| Crystal | Method | Remark | DC dielectric constant |
|---|---|---|---|
| Si0.76Al0.19B0.05O1.88 glass | ML-r2SCAN meta-GGA | a learned potential made the glass | 4.21 |